Surrogate-model predictions

Within ML-estimated HSE06, As on O's site next to interstitial H in monoclinic ZrO2 (remark: shallow levels aren't counted) is found to have a +2/0 level, VBM-referenced of 2.29 eV.